A machine-learned model estimated all of the following values to approximate the stated functional; they are not calculations or measurements. Some random noise has been added.

Using ML-predicted HSE06, we find that the binding energy for neutral defects (positive means attraction) for Ag replacing Ge next to Ta replacing Ge in zinc blende Si0.5Ge0.5 (F-43m, ordered alloy structure) is 0.95 eV.
The association energy for neutral pair from neutral constituents (> 0 is attractive) that ML-predicted HSE06 assigns to the gold–strontium complex (Au_{i}–Sr_{Ge}) in germanium is 1.90 eV.
If you need the binding energy (positive if they attract) (between neutral defects) for Al on Ge's site next to interstitial F in diamond-cubic Ge (Fd-3m), ML-predicted HSE06 gives 1.4 eV.
Based on ML-predicted HSE06, the binding energy (positive if they attract) (between neutral defects) for the W_Ge-Zr_i associate in zinc blende SiGe (No. 216, chemically ordered alloy) is estimated at about 2.11 eV.
For the complex formed by a Br-on-Si substitution and an Al-on-Ge substitution in zinc-blende SiGe (chemically ordered alloy), we find the ML-predicted HSE06 binding energy (positive if they attract) (between neutral defects) to be about 2.06 eV.
What does ML-predicted HSE06 give for the Eb (positive = bound) for neutral defects of interstitial Cr adjacent to interstitial H in diamond cubic silicon? 1.6 eV.
The table lists the ML-predicted HSE06 full dissociation energy (cost of separating the cluster into a vacancy and individual dopants, all neutral) for a complex of one vacancy and two Sn and two In on adjoining lattice sites in diamond cubic Si (Fd-3m) as about 5.00 eV.
For the BeSeV cluster in diamond-cubic Ge (Fd-3m), we find the ML-predicted HSE06 total complex binding energy (summed formation energies of the neutral constituents minus that of the neutral cluster) to be about 3.35 eV.
Modelling Co on Si's site next to interstitial O in zinc-blende SiGe (F-43m, an ordered alloy) with ML-predicted HSE06, one finds that the binding energy (positive if they attract) (between neutral defects) is 1.0 eV.
